# Learned estimates of DFT results

We ran ML-r2SCAN on crystalline Ir<sub>3</sub>Pt on top of amorphous Al<sub>2</sub>O<sub>3</sub> (remark: a learned potential made the glass; this method failed a lab check) and found that its WF_eff is 5.5 eV. We ran ML-r2SCAN on tetragonal AgCu<sub>3</sub>(112) surface (P4/mmm) and found that its surface formation energy is 1.4 J/m^2.